Machine-learning estimates, not calculations

- monoclinic ZrO2, substitutional Si on the Zr site and the Na_i defect on neighbouring sites: ML-predicted HSE06 (remark: shallow levels aren't counted) +1/-1 level relative to the VBM 4.58 eV
- α-quartz SiO2, B_Si-Sr_Si pair: ML-predicted HSE06 binding energy (positive if they attract) (B_Si(-1) + Sr_Si(0) → B_Si–Sr_Si(-1)) 1.89 eV
- wurtzite BeO, O vacancy paired with interstitial Li: estimated HSE06 (remark: shallow levels aren't counted) transition level for -1/-3 relative to the VBM 8.1 eV
- polar orthorhombic HfO2, Ta substituting for Hf immediately neighbouring P at a site normally held by O: ML-HSE06 binding energy with pair and constituents neutral 2.96 eV
- wurtzite GaN, interstitial Cu immediately neighbouring Zn occupying one Ga site: surrogate HSE06 (remark: shallow levels aren't counted) E(+1/0) − E_VBM 1.21 eV
- α-Al2O3, K at a site normally held by Al directly beside substitutional Be on the Al site: ML-predicted HSE06 (remark: shallow levels aren't counted) 0/-1 thermodynamic level (from VBM) 1.48 eV
- SiC (space group P63mc), I on Si moving with a neighbouring V_Si in charge state +1, 4H: ML-estimated r2SCAN energy barrier for diffusion (excluding formation) 5.55 eV
- Si, 0 state of Sc(Si) diffusing via V(Si), diamond-cubic: ML-r2SCAN activation energy for migration 2.22 eV
- orthorhombic Si2N2O, C_N-I_N complex: ML-predicted HSE06 (remark: shallow levels aren't counted) +1/-1 charge-state transition energy above the VBM 4.25 eV
- wurtzite ZnO, nearest-neighbor pair of P at a Zn site and C substituting for Zn: ML-estimated HSE06 (remark: shallow levels aren't counted) E(+5/+3) − E_VBM 0.91 eV
- rock-salt MgO, nearest-neighbor pair of interstitial F and Zr on the Mg site: ML-estimated HSE06 (remark: shallow levels aren't counted) location of ε(0/-1) above the valence band edge 5.95 eV
- bixbyite In2O3, O_i defect next to the P_O substitutional defect: ML-estimated HSE06 binding energy at E_F = the host's own trapped hole's level 0.56 eV